Estimates for ideal, clean interfaces

Calculations on the Pm3̄m NdHg(100)/Fm3̄m ScS(100) interface with ML-estimated r2SCAN+rVV10 yield a work of separation of 1.81 J/m².
Calculations on Ccce AuSn4(010) on Cmcm YGe(010) with ML-estimated r2SCAN+rVV10 yield a work of separation of 1.67 J/m².
With ML-estimated r2SCAN+rVV10, we obtain for the Pnma FeB(001)/Fm3̄m Ag(111) interface a work of separation of 2.29 J/m².
With ML-estimated r2SCAN+rVV10, we obtain for the Pm3̄m MgPd(110)/Fm3̄m LaTe(100) interface a work of separation of 1.48 J/m².
With ML-estimated r2SCAN+rVV10, we obtain for the Pnnm CuSe₂(010)/Pca2₁ ZrO₂(100) interface (remark: this method failed a lab check: work of separation) a work of separation of 0.42 J/m².
With ML-estimated r2SCAN+rVV10, we obtain for Pnma PdSi(111) on Im-3m Nb(110) a work of separation of 4.31 J/m².
Calculations on the Pm3̄m ThRh₃(111)/Fm3̄m Pt(100) interface with ML-estimated r2SCAN+rVV10 yield a work of separation of 4.23 J/m².
Calculations on the Pm3̄m FeNi₃(110)/Pbcn Rh₂S₃(010) interface with ML-estimated r2SCAN+rVV10 (remark: this method failed a lab check: work of separation) yield a work of separation of 2.92 J/m².
With ML-estimated r2SCAN+rVV10, we obtain for the P6/mmm ScB₂(101̄1)/P6₃/mmc MnSb(101̄1) interface a work of separation of 2.37 J/m².
With ML-estimated r2SCAN+rVV10, we obtain for the P2/c NiWO₄(120)/P2/c YTaO₄(001) interface a work of separation of 1.49 J/m².
With ML-estimated r2SCAN+rVV10, we obtain for Pbcn V2C(110) on Im-3m W(110) a work of separation of 5.23 J/m².
With ML-estimated r2SCAN+rVV10, we obtain for the Pm3̄m LaCd(100)/P4/nmm ZrS(001) interface a work of separation of 1.39 J/m².